## trigonal NiO$_2$ (nickel oxide) in P-3m1, No. 164, C$_{\mathrm{O}}$ center
ML-r2SCAN+rVV10 with HSE06 band edges results
remark: further charges may be stable
transition level above valence band (0/-1): 1.7 eV